Estimated by a model fitted to DFT

film of Ir (111) on BaWO₄ (001) | ML-r2SCAN+rVV10 (remark: this method failed a lab check: a work of adhesion's change between two substrates) | separation work 0.83 J/m2
NiSb (0001) [P6₃/mmc] deposited on CdCN₂ (011̄2) [R3̄m] | ML-r2SCAN+rVV10 (remark: this method failed a lab check: work of separation) | ideal work of separation (W_sep) 1.62 J/m2